compound  symmetry  case  theory  result
Cu2Ho2O5  C2/m  temp. 300 K  ML-r²SCAN  isotopically pure lattice thermal conductivity 5.0 W/(m K)
BaLa2O5Zn  I4/mcm  temperature: 300  ML-r²SCAN  mean lattice thermal conductivity with one isotope of each element at 300 K by the Boltzmann equation in r2SCAN 2.43 W/(m K)